Task: estimate the ML-DFT (r2SCAN) result for Ti(TeO3)2 (space group P21/c) (at 300 K).
Answer: κ_L (isotopically pure) 1.69 W/m·K

Q: What does ML-r2SCAN+rVV10 with HSE06 band edges give for Rb2PtS2(001) covered by V3Sn(111) (remark: this method failed a lab check)?
A: The electron injection barrier is 0.64 eV.

Task: estimate the ML-DFT (r2SCAN) result for LaAl3C3 (space group P63mc, #186).
Answer: low-frequency dielectric constant 37.8

Task: estimate the ML-DFT (r2SCAN) result for Bi3InSe6 (space group R3m, #160).
Answer: ε_elec from r2SCAN 14.1

Task: estimate the ML-r2SCAN+rVV10 result for PtPd2Se5 (space group C2/m, #12).
Answer: predicted bandgap 0.00 eV

Task: estimate the ML-r2SCAN+rVV10 result for FeSi(110) with a δ-NbN(100) overlayer (remark: this method failed a lab check).
Answer: ideal work of separation (W_sep) 2.50 J/m2

Task: estimate the ML-r2SCAN+rVV10 result for amorphous Zn0.3Ga0.28Si0.26H0.16 (density 2.474 g/cm³) (remark: a learned potential made the glass).
Answer: energy of formation ΔE_f 0.17 eV per atom

Task: estimate the ML-r2SCAN+U result for Mn5O8 (space group Pmn21, #31) (remark: without LO-TO splitting).
Answer: top zone-centre optical mode 684 1/cm